A fitted model's guesses for possibly hypothetical materials:

We ran ML-r²SCAN+rVV10 with HSE06 band edges on R3m BaTiO3(11-20) on P42/mnm SnO2(110) and found that its band offset VBM(BaTiO₃) − VBM(SnO₂) is 0.30 eV.

When anti-Ruddlesden–Popper Ca₄Bi₂O (001) deposited on silica (101) (P4₁2₁2) is calculated with ML-r²SCAN+rVV10 with HSE06 band edges, the band offset VBM(Ca₄Bi₂O) − VBM(SiO₂) is 5.10 eV.

When orthorhombic NdRhO₃ (011) deposited on cubic TbNiSb (110) is calculated with ML-r²SCAN+rVV10 with HSE06 band edges (remark: 4f levels left out), the band offset VBM(NdRhO₃) − VBM(TbNiSb) is -1.38 eV.

When tetragonal bismuth oxyfluoride (001) deposited on orthorhombic lanthanum indate (110) is calculated with ML-r²SCAN+rVV10 with HSE06 band edges, the band offset VBM(BiOF) − VBM(LaInO₃) is -0.68 eV.

We ran ML-r²SCAN+rVV10 with HSE06 band edges on rhombohedral Ba₂NF (0001) deposited on MoBi₂ (0001) (P6₃/mmc) and found that its band offset VBM(Ba₂NF) − VBM(MoBi₂) is 0.11 eV.

When trigonal hafnium disulfide (0001) deposited on hexagonal Sr₃GaN₃ (0001) is calculated with ML-r²SCAN+rVV10 with HSE06 band edges, the band offset VBM(HfS₂) − VBM(Sr₃GaN₃) is -1.06 eV.

When titanium dioxide (110) (P4₂/mnm) deposited on monoclinic tantalum oxynitride (111) is calculated with ML-r²SCAN+rVV10 with HSE06 band edges, the band offset VBM(TiO₂) − VBM(TaON) is -0.80 eV.

When monoclinic bismuth dioxide (100) deposited on hexagonal YCuO₂ (10-10) is calculated with ML-r²SCAN+rVV10 with HSE06 band edges, the band offset VBM(BiO₂) − VBM(YCuO₂) is -0.92 eV.

We ran ML-r²SCAN+rVV10 with HSE06 band edges on cubic cadmium selenide (110) deposited on rhombohedral NaScO₂ (10-14) and found that its band offset VBM(CdSe) − VBM(NaScO₂) is 1.08 eV.

We ran ML-r²SCAN+rVV10 with HSE06 band edges on P21/c Mg3P2O8(011) on Fm-3m PbSe(111) and found that its band offset VBM(Mg₃P₂O₈) − VBM(PbSe) is -4.89 eV.

When P42/mnm MgSb2O6(001) on I41/amd CaCrO4(100) is calculated with ML-r²SCAN+rVV10 with HSE06 band edges, the band offset VBM(MgSb₂O₆) − VBM(CaCrO₄) is 0.73 eV.

When F-43m ZnTe(111)A on P-3m1 La2O2S(0001) is calculated with ML-r²SCAN+rVV10 with HSE06 band edges, the band offset VBM(ZnTe) − VBM(La₂O₂S) is 1.80 eV.

When cubic chromium nitride (100) deposited on trigonal hafnium disulfide (0001) is calculated with ML-r²SCAN+rVV10 with HSE06 band edges, the band offset VBM(CrN) − VBM(HfS₂) is 0.78 eV.

We ran ML-r²SCAN+rVV10 with HSE06 band edges on tetragonal La₂Pd₂O₅ (110) deposited on monoclinic HgCdO₂ (100) and found that its band offset VBM(La₂Pd₂O₅) − VBM(HgCdO₂) is 0.61 eV.

When Fm-3m NaCl(100) on Fm-3m NaI(100) is calculated with ML-r²SCAN+rVV10 with HSE06 band edges, the band offset VBM(NaCl) − VBM(NaI) is -1.86 eV.

When I4/mcm SrS2(100) on Fm-3m TbP(100), fit 2 is calculated with ML-r²SCAN+rVV10 with HSE06 band edges (remark: 4f levels left out), the band offset VBM(SrS₂) − VBM(TbP) is -0.33 eV.